Surrogate-model predictions

Within ML-estimated r2SCAN+rVV10, monoclinic Ni3Sn4(100) on cubic LaN(100) (remark: this method failed a lab check: work of separation) is found to have a work of separation W_sep of 1.8 J m-2.
Within ML-estimated r2SCAN+rVV10, Zr(0001) on Ta-ended TaB2(0001) (aluminium diboride structure) (remark: this method has passed no lab check, and failed one on pairs that react) is found to have a work of separation W_sep of 4.8 J m-2.
Within ML-estimated r2SCAN+rVV10, cubic LaRu2(110) on monoclinic PbTi3O7(100) (remark: this method failed a lab check: work of separation) is found to have a work of separation W_sep of 2 J m-2.
Within ML-estimated r2SCAN+rVV10, Fm-3m YP(100) on P6/mmm ZrB2(11-20) is found to have a work of separation W_sep of 2 J m-2.
hexagonal WC(10-10) on tetragonal Ni3P(100) was studied in ML-estimated r2SCAN+rVV10, where its work of separation W_sep equals 3.6 J m-2.
Ce(111) on top of Ni2Si(101) was studied in ML-estimated r2SCAN+rVV10 (remark: this method has passed no lab check, and failed one on pairs that react), where its work of separation W_sep equals 3.4 J m-2.
Within ML-estimated r2SCAN+rVV10, Cmcm NiB(110) on P63/mmc Pm(0001) is found to have a work of separation W_sep of 3.3 J m-2.
cubic HoRh(100) on tetragonal Ti4O5(001) was studied in ML-estimated r2SCAN+rVV10, where its work of separation W_sep equals 3 J m-2.
monoclinic Pt3Si(11-1) on tetragonal Hf2Si(001) was studied in ML-estimated r2SCAN+rVV10, where its work of separation W_sep equals 5.1 J m-2.
Within ML-estimated r2SCAN+rVV10, Y(0001) on top of AlN(10−10) (remark: this method failed its lab check) is found to have a work of separation W_sep of 2.7 J m-2.
Within ML-estimated r2SCAN+rVV10, orthorhombic TaNi3(100) on hexagonal Ti3Al(0001) is found to have a work of separation W_sep of 4.6 J m-2.
Within ML-estimated r2SCAN+rVV10, cubic Nb(110) on orthorhombic BaCl2(001) (remark: this method failed a lab check: work of separation) is found to have a work of separation W_sep of 0.7 J m-2.
rhombohedral Mo3Te4(01-12) on tetragonal Ta5Ge3(110) was studied in ML-estimated r2SCAN+rVV10, where its work of separation W_sep equals 1.8 J m-2.
Within ML-estimated r2SCAN+rVV10, Pnma Ru4Si3(010) on Pmmn Cu3Al(001) is found to have a work of separation W_sep of 3.2 J m-2.
Within ML-estimated r2SCAN+rVV10, hexagonal Zr(10-10) on tetragonal HfSiO4(110) (remark: this method failed a lab check: work of separation) is found to have a work of separation W_sep of 1.7 J m-2.
cubic Nb3Sn(110) on cubic K2S(110) was studied in ML-estimated r2SCAN+rVV10 (remark: this method failed a lab check: work of separation), where its work of separation W_sep equals 1.4 J m-2.
Fm-3m YH2(111) on Immm Na2PtO2(010) was studied in ML-estimated r2SCAN+rVV10 (remark: this method failed a lab check: work of separation), where its work of separation W_sep equals 1.1 J m-2.
Im-3m Nb(110) on Cmcm TiSi2(021) was studied in ML-estimated r2SCAN+rVV10, where its work of separation W_sep equals 3.8 J m-2.
orthorhombic Ga(100) on orthorhombic SnS(100) was studied in ML-estimated r2SCAN+rVV10 (remark: this method failed a lab check: work of separation), where its work of separation W_sep equals 0.6 J m-2.
Within ML-estimated r2SCAN+rVV10, orthorhombic CuSe2(101) on orthorhombic Na2PtO2(010) (remark: this method failed a lab check: work of separation) is found to have a work of separation W_sep of 0.8 J m-2.
P63/mcm Ti5Si3(10-11) on P-3m1 CaCd2P2(0001) was studied in ML-estimated r2SCAN+rVV10 (remark: this method failed a lab check: work of separation), where its work of separation W_sep equals 2.1 J m-2.
orthorhombic CaNb2O4(100) on tetragonal AlGaAs2(100) [zincblende (110)] was studied in ML-estimated r2SCAN+rVV10, where its work of separation W_sep equals 1 J m-2.
Within ML-estimated r2SCAN+rVV10, cubic CoGa(110) on trigonal SiO2(10-11) (remark: this method failed a lab check: work of separation) is found to have a work of separation W_sep of 1.7 J m-2.
cubic TiC(100) on cubic TmAu(100) was studied in ML-estimated r2SCAN+rVV10, where its work of separation W_sep equals 2.8 J m-2.